Machine-learning estimates, not calculations

According to ML-estimated HSE06, the nearest-neighbour pair of a single In atom replacing Hf and Hf on the O sublattice in baddeleyite-type HfO2 has a binding energy for all-neutral constituents of 4.5 eV.